ML-r²SCAN with HSE06 band edges predicts that a Ca-site vacancy in tetragonal As$_{5}$AtCa$_{4}$Sr$_{4}$ (I-4, no. 82) (remark: further charges may be stable) has an ε(0/-) − E$_{v}$ of 0.23 eV. ML-r²SCAN+rVV10 gives orthorhombic Ba$_{2}$ZnSb$_{2}$(110) with a cubic lanthanum hexaboride (111) overlayer (remark: this method failed a lab check) an ideal work of separation of 0.64 J m-2. ML-r2SCAN meta-GGA predicts that a neutral As vacancy in MnSnAs2 (I-42d) (As-rich) has a formation energy of 2.00 eV. ML-r2SCAN meta-GGA gives tetragonal Li$_{2}$Ni$_{3}$O$_{6}$Pb (I-4, no. 82) a hole effective mass m$_{h}$* of 2.83 m_0. ML-r2SCAN meta-GGA gives orthorhombic Co$_{2}$InMg$_{2}$ (Immm, no. 71) a room-temperature resistivity of 20.3 uOhm cm. ML-HSE06 hybrid DFT predicts that tetragonal Mg$_{2}$Se$_{4}$Si (I-4, no. 82) has an optical dielectric constant of 4.96. ML-r2SCAN meta-GGA predicts that cubic AsCdRb (P2$_{1}$3, no. 198) has an estimated bandgap energy of 0.57 eV. ML-r2SCAN meta-GGA gives a (110)-oriented orthorhombic strontium tantalum oxynitride surface (C222$_{1}$, no. 20) an ionization potential of 4.79 eV. ML-r²SCAN+rVV10 gives monoclinic C$_{13}$H$_{13}$F$_{3}$O$_{3}$S (Cc, no. 9) an E$_{form}$ of -0.38 eV per atom. ML-r2SCAN meta-GGA predicts that monoclinic rubidium niobate (C2/m, no. 12) (temperature: 300) has a r2SCAN-BTE orientationally averaged lattice thermal conductivity at 300 K in the isotopically pure limit of 1.64 W/m·K. ML-r2SCAN meta-GGA gives hexagonal Ag$_{4}$AlRhSi$_{2}$ (P-6m2, no. 187) a shear modulus of elasticity of 42.8 GPa. ML-r²SCAN+rVV10 with HSE06 band edges predicts that hexagonal gallium nitride (11-20) contacted by trigonal platinum diselenide (0001) (remark: this method failed a lab check) has an n-type barrier height of 1.77 eV. ML-r²SCAN+rVV10 gives orthorhombic Bi$_{2}$CuS$_{5}$Sc (Cmc2$_{1}$, no. 36) a hole effective mass m$_{h}$* of 1.06 m_0. ML-HSE06+D3 gives rhombohedral platinum(IV) sulfide (R-3m, no. 166) an optical dielectric constant of 10.3. ML-r2SCAN meta-GGA gives Y and Mg on each other's sites in YMg2Ni9 (R-3m) (charge: 0) a formation energy of a close antisite pair of 0.38 eV. an ML model of a dielectric-dependent hybrid+SOC predicts that the interface of β-AlGaO$_{3}$ with β-Al$_{0.5}$In$_{0.5}$GaO$_{3}$ grown on β-Al$_{0.5}$Ga$_{1.5}$O$_{3}$(010) (remark: this method failed a lab check) has an E$_{v}$(β-AlGaO$_{3}$) - E$_{v}$(β-Al$_{0.5}$In$_{0.5}$GaO$_{3}$) of -0.27 eV. ML-r2SCAN meta-GGA predicts that the a-SiO$_{2}$/a-HfO$_{2}$ interface with Tb–W oxide interlayer (cation ratio 50:50) (remark: a learned potential made the glass; this method failed a lab check; the HfO2 is largely crystalline) has a ΔV$_{th}$ of -0.229 V. ML-r2SCAN meta-GGA predicts that a neutral Mo-site vacancy in hexagonal MoRh$_{3}$ (P6$_{3}$/mmc, no. 194) (Mo-rich growth conditions) has a formation energy of 2.50 eV. ML-r2SCAN meta-GGA gives orthorhombic Sr$_{2}$Si$_{2}$O$_{5}$(OH)$_{2}$·H$_{2}$O (Fdd2, no. 43) an effective mass of electrons of 0.46 m_0. ML-r2SCAN meta-GGA predicts that tetragonal NaTe$_{6}$Tl$_{9}$ (I4/m, no. 87) has a shear modulus of elasticity of 10.9 GPa. ML-r²SCAN+rVV10 predicts that non-crystalline zinc indium tungsten oxide (Zn$_{0.47}$In$_{0.36}$W$_{0.17}$O$_{1.52}$) (remark: a learned potential made the glass) has a formation energy relative to the pure elements of -1.82 eV per atom. ML-r2SCAN meta-GGA predicts that triclinic Be$_{2}$P$_{8}$Si$_{3}$Zn$_{2}$ (P-1, no. 2) has a hole effective mass m$_{h}$* of 0.49 m_0. ML-r2SCAN meta-GGA predicts that a neutral O-site vacancy in tetragonal O$_{2}$TiV (I4/mmm, no. 139) (O-rich growth conditions) has a formation energy of 5.66 eV. ML-r²SCAN+rVV10 gives the Mo-ended strontium molybdate(IV) (001)–rhodium(001) interface (remark: this method failed a lab check) an ideal work of separation of 2.93 J m-2. ML-r2SCAN meta-GGA predicts that a (100)-oriented monoclinic C$_{2}$N$_{3}$Ta$_{8}$ surface (C2/m, no. 12) has a work function of 4.86 eV. ML-r2SCAN meta-GGA gives orthorhombic NbO$_{5}$Sb (P2$_{1}$2$_{1}$2$_{1}$, no. 19) an average linear thermal expansivity at T = 300 K of 4.1 ppm/K. ML-r2SCAN meta-GGA gives W3Cd on amorphous ZrO2 (remark: a learned potential made the glass; this method failed a lab check) an effective work function of the metal on the dielectric of 3.98 eV. ML-r2SCAN meta-GGA gives rhombohedral Ag$_{5}$Hg$_{2}$ (R-3m, no. 166) an ω$_{p}$ of 8.05 eV. ML-HSE06+SOC predicts that In0.3125Ga0.6875As0.25P0.75/AlAs on GaAs(001) (remark: this method failed a lab check) has an E$_{v}$(In$_{0.3125}$Ga$_{0.6875}$As$_{0.25}$P$_{0.75}$) - E$_{v}$(AlAs) of 0.26 eV. ML-r²SCAN+U+rVV10 predicts that rhombohedral Br$_{8}$K$_{3}$Li$_{3}$Mn (R-3m, no. 166) has an E$_{form}$ of -1.72 eV per atom. ML-RPBE gives a (103)-oriented tetragonal AuGe$_{2}$Zr surface (P4/mmm, no. 123) a ΔE_N (RPBE) of 0.05 eV. ML-HSE06 hybrid DFT predicts that Ba2PrY5Cu2S12 (P2_1/m, No. 11) has an optical dielectric constant of 5.81.